A fitted model's guesses (not first-principles results)

Calculations on LiCrMnAl in F-43m with ML-r²SCAN yield a bulk modulus B_0 of 75 GPa.

Calculations on Hf1 Nb1 Si1 in P4/nmm with ML-r²SCAN yield a bulk modulus B_0 of 167 GPa.

Calculations on ordered ClTa0.5Nb0.5O2 in Pm with ML-r2SCAN+rVV10 yield a bulk modulus B_0 of 57 GPa.

Calculations on Au1 Cu1 Ti2 in P4mm with ML-r²SCAN yield a bulk modulus B_0 of 152 GPa.

Calculations on Fe24 Ir1 Si7 in Im-3 with ML-r²SCAN yield a bulk modulus B_0 of 182 GPa.

Calculations on Ge4 Pt2 Rh1 in C2/m with ML-r²SCAN yield a bulk modulus B_0 of 144 GPa.

Calculations on Ag1 Bi1 Cs2 F4 Mo1 O4 in P1 with ML-r²SCAN yield a bulk modulus B_0 of 33 GPa.

With ML-r2SCAN+rVV10, we obtain for Br4 Cu1 In1 in Pnma a bulk modulus B_0 of 16 GPa.